Estimates, from a fitted model

Columns: ML-estimated ε_∞; ML-estimated band gap [eV]; ML-estimated Debye temperature [K]; ML-estimated bulk modulus [GPa]; ML-estimated Young's modulus [GPa]
Sc0.08Al0.92N: 4.3, 5.69, 889, 190, 276
TcBaO3: 6.7, 1.18, 436, 150, 193
CaNi3Ti4O12: 5.6, 2.25, 658, 210, 265
Te3B2 (R-3m): 9, 1.41, 178, 21, 34.3
AlBr4: 3.0, 4.48, 108, 7.3, 9.2
AlLiC4N4 (P-43m): 2.0, 7.26, 219, 23, 15.5
TaPrO4: 4.6, 4.40, 404, 160, 178
AlLi2CsSe3 (Pnma): 4.0, 3.63, 210, 22, 32.4
Cr2MnSe4: 9, 1.13, 255, 71, 73
LiGeNO: 3.5, 4.81, 591, 100, 155
Na5Sb6F23: 2.3, 5.41, 234, 22, 31.3
Bi0.7Y0.3VO4: 5.2, 2.60, 341, 90, 99
SnCo6C22O22: 3.1, 3.37, 300, 24, 30.7
Ni1.8Cd1.2TeO6 (R-3): 4.1, 2.48, 423, 160, 162
Co3Zn3BaF14: 2.2, 4.69, 370, 76, 80
Nb2SrSe5: 11, 0.67, 215, 52, 65
InO3As: 3.8, 3.49, 292, 67, 69
Ba2CuCl2O2: 4.4, 2.08, 263, 55, 76
TlCl3: 3.6, 3.41, 123, 13, 16.0
K2Se5O16: 3.0, 3.90, 263, 24, 36.8
TaRb2F7: 2.0, 7.22, 186, 19, 25.3
AlSbSSe2: 8, 1.64, 193, 25, 33.9
V3Mg3NaO11: 3.5, 3.14, 556, 90, 125
CuSc2O4: 5.1, 1.93, 520, 160, 181
YbScMo3O12: 3.5, 3.40, 351, 59, 86
NaNbGe7Pb2O19: 3.6, 3.87, 355, 75, 89
Sb2Br: 14, 1.12, 161, 25, 30.8
CeS12Br4 (P42/n): 4.8, 2.11, 166, 14, 18.4
Al1.03Se0.08Te0.92: 7.9, 2.02, 220, 32, 44.3
Tm3AlSbAs3: 12, 0.59, 271, 76, 101
Ge6Sn4Sb6S13Se6: 12, 1.32, 215, 29, 40.4
Gd0.85La0.15Cl3 (P6_3/m): 3.5, 5.68, 225, 38, 40.6